Machine-learning estimates for known or invented materials:

With ML-HSE06, we obtain for Al$_{2}$Te$_{2}$S (P4$_{1}$) an estimated E$_{gap}$ of 2.91 eV.